# A fitted model's guesses

Q: What does ML-r2SCAN meta-GGA give for tetragonal Be2GeSiN4 (#82)?
A: The clamped-ion permittivity ε∞ computed with the r2SCAN functional is 4.65.

Q: What does ML-r²SCAN with HSE06's shift give for amorphous W88Si12 oxynitride with 48% N (remark: a learned potential made the glass; this method failed a lab check)?
A: The predicted optical band gap Eg from the Tauc plot is 2.97 eV.

Task: estimate the ML-r²SCAN+rVV10 result for amorphous GeTeSe (atomic ratio Ge:Te:Se = 13:62:25) (remark: a learned potential made the glass).
Answer: formation energy 0.03 eV/atom

Q: What does ML-r²SCAN+rVV10 give for the As–Ge antisite pair in rhombohedral As2GeSe4 (#166) (charge: 0)?
A: The energy cost of swapping two nearby atoms is 0.06 eV.

Q: What does ML-r²SCAN with HSE06 band edges give for TaRh3 in contact with InGaP2 (110) (remark: this method failed a lab check)?
A: The Schottky barrier height for electrons is 0.83 eV.

Task: estimate the ML-r2SCAN meta-GGA result for the (001) surface of BaScRh (Pnma).
Answer: E_vac − EF 2.16 eV

Task: estimate the ML-r²SCAN+rVV10 with HSE06 band edges result for MoSSe monolayer (Se side down) on an In (101) electrode (remark: this method failed a lab check).
Answer: Schottky barrier height for electrons 0.55 eV

Task: estimate the ML-HSE06 hybrid DFT result for amorphous Al25.2Sr7.8Y6.6Ti1.6O58.8 (remark: a learned potential made the glass).
Answer: predicted gap with tail states 4.92 eV

Q: What does ML-r²SCAN+rVV10 give for a cubic Ti3AlN (100)/hexagonal V2AlC (0001) junction (remark: this method failed a lab check)?
A: The work of separation per unit area is 4.33 J/m2.

Q: What does ML-r2SCAN meta-GGA give for CaFe2C2 (I4/mmm)?
A: The formation energy per atom is 0.04 eV/atom.

Q: What does ML-r²SCAN+rVV10 give for a cubic ScSb (100)/cubic NaCl (100) junction (remark: this method failed a lab check)?
A: The work of separation per unit area is 0.38 J/m2.

Task: estimate the ML-r²SCAN+rVV10 result for a hexagonal PdTe (10-10)/orthorhombic ZrGe2 (010) junction (remark: this method failed a lab check).
Answer: work of separation per unit area 1.92 J/m2

Q: What does ML-r²SCAN with HSE06 band edges give for P replacing S in orthorhombic silver tetrathioarsenate (#31) (under the most favorable growth conditions for the defect) (remark: further charges may be stable)?
A: The E_form (EF at midgap) is 2.55 eV.

Q: What does ML-HSE06 hybrid DFT give for amorphous La43Si41Ti16 oxide (remark: a learned potential made the glass)?
A: The predicted gap with tail states is 4.94 eV.

Task: estimate the ML-r²SCAN+rVV10 result for P-3m1 La2O3(0001) on R-3 ZnSnF6(01-12) (remark: this method failed a lab check).
Answer: work of separation per unit area 0.71 J/m2

Q: What does ML-r²SCAN+rVV10 give for bilayer GeTe2Se6 (remark: this method failed a lab check)?
A: The separation energy per unit area is 0.292 J/m2.